These calculated values have been blurred a little, so none is exact

3C-SiC, Al_Si-B_Si pair / approximate HSE06 / energy of the -1/-2 transition above the valence band top: 0.91 eV
β-Si3N4, complex of a C atom occupying a Si site and a C atom occupying a Si site / approximate HSE06 (remark: C_Si–C_Si(-4) may not be converged; C_Si(-4) can rearrange into a lower defect; some electrons of C_Si(-4) may be the host's own; C_Si(-4) may not be converged) / Fermi-level-dependent binding energy at the conduction band's bottom: 0.3 eV